Learned estimates of DFT results for possibly hypothetical materials (not first-principles results):

ScMo2O7F (P2/c) was studied in ML-r2SCAN, where its energy of formation equals -2.65 eV/atom.

SiH3NdO7S (P43) was studied in ML-r2SCAN+rVV10, where its energy of formation equals -2.15 eV/atom.

La2CoSb4 (P-4m2) was studied in ML-r2SCAN+rVV10, where its energy of formation equals -0.87 eV/atom.

Within ML-HSE06, Sr24HfPb7O40 (I-4m2) is found to have an energy of formation of -2.28 eV/atom.

AsO2 (Pm) was studied in ML-r2SCAN+rVV10, where its energy of formation equals -1.27 eV/atom.

Ge2TeS (P2_1/m) was studied in ML-r2SCAN+rVV10, where its energy of formation equals -0.11 eV/atom.

MgWMoN4 (P2/m) was studied in ML-r2SCAN, where its energy of formation equals -0.79 eV/atom.

SmCu2Sn (Fm-3m) was studied in ML-r2SCAN, where its energy of formation equals -0.34 eV/atom.

Within ML-r2SCAN, TiZnIn11Co4 (P21/m) is found to have an energy of formation of -0.01 eV/atom.

BaSrCa5Bi2SiO6 (Cm) was studied in ML-r2SCAN, where its energy of formation equals -2.57 eV/atom.

PAlHf4S8 (F-43m) was studied in ML-r2SCAN, where its energy of formation equals -1.59 eV/atom.

Within ML-r2SCAN, Sr3In3Sn2 (P6/mmm) is found to have an energy of formation of -0.59 eV/atom.